Estimates from a network trained on simulations for real and hypothetical materials:

At the ML-r²SCAN+U shifted to the HSE06 gap level, CdNi<sub>3</sub>La<sub>4</sub>O<sub>10</sub> (space group P1) shows an index of refraction at 589 nm of 2.22. At the ML-r²SCAN shifted to the HSE06 gap level, RuNa$_{2}$F$_{6}$ (space group #12) shows an index of refraction at 589 nm of 1.58.